Machine-learning estimates, not calculations

| Crystal | Functional | Remark | Ideal work of separation (W_sep) [J/m²] |
|---|---|---|---|
| film of Fm-3m YB12(110) on Ama2 Sr2GeSe4(100) | surrogate r2SCAN+rVV10 | this method failed a lab check: work of separation | 1.15 |
| film of P4_12_12 Ti5Si4(001) on Fm-3m Ni(100) | surrogate r2SCAN+rVV10 | - | 4.48 |
| film of Pm-3m KMgF3(100) on R-3 NaBiO3(0001) | surrogate r2SCAN+rVV10 | - | 0.53 |
| film of Pnma Pt2Ge3(100) on Pnma NiSi(011) | surrogate r2SCAN+rVV10 | - | 2.56 |
| P63/mcm Ti5Si3(10-10) on Cmcm TlI(001) | surrogate r2SCAN+rVV10 | this method failed a lab check: work of separation | 1.41 |
| I41/amd Sn(101) on I4/mcm Mo2B(211) | surrogate r2SCAN+rVV10 | - | 2.66 |
| film of I4/m Nb5Se4(100) on F-43m ScNiSb(110) | surrogate r2SCAN+rVV10 | this method failed a lab check: work of separation | 1.23 |
| film of Fm-3m CoSi2(111) on Pbam Ru5Si3(010) | surrogate r2SCAN+rVV10 | - | 3.72 |